Neither calculated nor measured, every value below is a machine-learned model's estimate of what the named method would find. Some random noise has been added.

If you need the neutral-state binding energy for the Ta_i defect as a nearest neighbour of one Re atom in place of a host B atom in cubic BN, ML-predicted HSE06 gives 2.9 eV.
Checked the ML-predicted HSE06 pair binding energy for a defect pair in 3C-SiC with the Ta_Si substitutional defect next to one Be atom in place of a host Si atom (remark: all defects neutral) and got 2.3 eV.
Entry for an extra Zn atom between lattice sites attached to the dopant-decorated vacancy TeV in germanium: ML-predicted HSE06 neutral-interstitial binding energy = about 4.37 eV.
ML-predicted r2SCAN puts the dopant segregation energy (best interface site relative to the semiconductor interior, negative if the interface is preferred) for a single As atom replacing Si located at the Si(110)/Zr3Cu4Si2 boundary (remark: an idealized interface) at about -1.54 eV.
Result for an interstitial Mo atom directly beside H substituting for O in monoclinic HfO2, ML-predicted HSE06 level, association energy (energy released on pairing, with all species neutral): about 2.83 eV.
In the case of Zr occupying one Ge site and the Nb interstitial on neighbouring sites in Ge, the pairing energy (isolated neutral defects minus neutral pair, positive if bound) from ML-predicted HSE06 is about 1.6 eV.
ML-predicted HSE06 predicts the complex binding energy (sum of the two neutral formation energies minus that of the neutral pair) for one Si atom in place of a host Sc atom immediately neighbouring the V_O defect in Sc2O3 (Ia-3) to be -0.34 eV.
For the complex binding energy (sum of the two neutral formation energies minus that of the neutral pair) for interstitial F paired with Cu at an interstitial site at nearest-neighbour distance in silicon, the ML-predicted HSE06 value is 1.1 eV.
ML-predicted r2SCAN work of separation after relaxation for the Pt(111)/rock salt-type VN(001) interface after the addition of a sheet density of 9.8e14 Mg atoms per cm² (remark: not checked against measurements): 1.6 J/m².
Within the ML-predicted HSE06 approximation, the incremental interstitial binding energy for silicon containing a single Al interstitial attached to a cluster of four P substituted next to a vacancy (remark: all defects neutral) takes the value 4.0 eV.
According to ML-predicted HSE06, the defect binding energy (pair and separate parts all uncharged, positive means bound) for Te substituting for O with the Bi_O substitutional defect as its nearest neighbour in bixbyite In2O3 equals 0.86 eV.
This section concerns an interstitial Cu atom at an interface site in the FeCo2Si/Si(110) stack (remark: an idealized interface), whose interface segregation energy (lowest-energy interface site minus semiconductor bulk site) in ML-predicted r2SCAN is -1.98 eV.
Turning to fluorite-type CaF2(111) coated with Ag(001), with Cr at an areal density of 7.9 nm^-2 at the boundary (remark: not checked against measurements), the ML-predicted r2SCAN work of separation (relaxed separated slabs minus the joined interface, per unit area, with the impurity on its preferred side) amounts to 0.61 J/m2.
In this work, the complex binding energy (sum of the two neutral formation energies minus that of the neutral pair) for a substitutional Sb atom with C at an interstitial site as its nearest neighbour in germanium at the ML-predicted HSE06 level is 0.34 eV.
According to ML-predicted r2SCAN, the dopant segregation energy for the Hf3Ge2/Si(001) interface with an extra Al atom between lattice sites (remark: an idealized interface) equals about -1.6 eV.
For the neutral-state binding energy for a defect pair in Ge (Fd-3m) with one Cr atom in an interstitial position next to Ag at an interstitial site, the ML-predicted HSE06 value is about 0.90 eV.
